amorphous Ca<sub>33</sub>Ga<sub>28</sub>Si<sub>7</sub>B<sub>32</sub> (at.%) by ML-r²SCAN (remark: a learned potential made the glass; the modulus is about 15% above a fully relaxed glass's) -> tensile modulus 59 GPa
CsPbBi [Cmc2<sub>1</sub>, no. 36] by ML-r²SCAN -> lattice contribution to the thermal conductivity at 300 K (directional average, single isotope per element, r2SCAN + BTE) 0.32 W/m-K